| formula | theory | remark | result |
|---|---|---|---|
| a-Fe0.9Al0.1O1.5/ML molybdenum disulfide stack | ML-r²SCAN with hybrid band edges | a learned potential made the glass; this method failed a lab check | barrier height for electrons going from MoS2 to Fe0.9Al0.1O1.5 1.01 eV |
| a-Si0.7Lu0.3O1.59N0.18/gallium nitride stack | ML-r²SCAN with hybrid band edges | a learned potential made the glass; this method failed a lab check | barrier height for electrons going from GaN to Si0.7Lu0.3O1.59N0.18 3.10 eV |